Within ML-r2SCAN+U and HSE06, MgFeF5 (Immm) is found to have a static permittivity of 6.9.

Aluminum-site germanium in ordered Ga0.5Al0.5As (R3m) was studied in ML-r2SCAN with HSE06 band edges (remark: further charges may be stable), where its transition level above valence band (+1/0) equals 1.68 eV.